Approximate values from a learned model for known or invented materials:

With ML-r²SCAN+U, we obtain for BaTb2O4 in Pnma (remark: without LO-TO splitting) a highest zone-center phonon frequency of 577 cm⁻¹.

Calculations on AlGa4B3F24 in R-3 (at 300 K) with ML-r²SCAN yield an isotopically pure lattice thermal conductivity of 3.3 W/(m K).

With ML-r²SCAN, we obtain for a neutral Rb vacancy in Rb3AsTeS3 in Pnma (Rb-rich) a formation energy of 3.83 eV.

Calculations on NaUS₅B in P2₁ with ML-r²SCAN+rVV10 yield a shear modulus of 13.2 GPa.